Estimates, from a fitted model

For each compound: ML-estimated volume per atom [Å^3]; ML-estimated thermal conductivity [W/(m K)]
DyH7C2SO8 is 9.88, 1.32
InZnRbCs2Cl8 is 30.9, 0.438
AgGa3Rb2S6 is 25.5, 0.84
Mo2Sr4O is 29.2, 1.21
In6Mg3Cs4Se14 is 32.3, 0.69
SnGd2 is 29.0, 3.50
Nb6BaO16 is 13.02, 1.78
P-3m1 Ba3Te2O is 35.0, 1.64
Ba4Rb7Te8 is 46.5, 1.25
NdP3 is 20.6, 2.65
Li4Sm is 25.3, 19.4
Ca5SiCl6O4 is 19.40, 1.69
SrLi3Sc3Br2Cl12 is 24.9, 1.11
IrRb2Br6 is 31.5, 0.62
SrCrSn4O10 is 12.94, 2.90
R3m SOF4 is 15.09, 1.24
NiSrSe2 is 22.6, 1.46
Hf3P is 19.07, 3.21
Mg2B5H2IO10 is 11.02, 3.16
BaPHSe5Cu is 24.5, 0.72
Pm-3m Ru3Sc is 14.93, 26.7
HfGe6Ru6 is 14.76, 3.48
ZnSiF6 is 11.42, 3.97
POF3 is 14.65, 1.79
MnSb0.95As0.05Pt is 19.79, 16.8
Os3Dy is 16.72, 10.5
AuBaSb2 is 29.7, 3.97
YCr0.9As0.1O4 is 13.02, 4.09
BaK5C3WO6 is 19.04, 1.46
Cmcm Ba2AuN is 27.7, 1.06
KErSi2O6 is 13.97, 2.60
Pr1.71Sr0.29MgIrO6 is 12.50, 3.08